Calculated results with some random noise added

* α-Al2O3 (space group R-3c), C on O's site next to Ge on Al's site: approximate HSE06 hybrid DFT (remark: C_O–Ge_Al(+7) can rearrange into a lower defect; C_O–Ge_Al(+7) is lower with its parts further apart; C_O–Ge_Al(+7) may not be converged; C_O–Ge_Al(+5) may not be converged; the host may rearrange around C_O–Ge_Al(+7)) trap level E_t − E_v (+7/+5) 0.52 eV